Estimates for ideal, clean interfaces

Compound  Theory  Work of separation [J/m²]
Pm-3m ThRh3(100) on Fm-3m ThSe(100)  ML-predicted r2SCAN+rVV10  4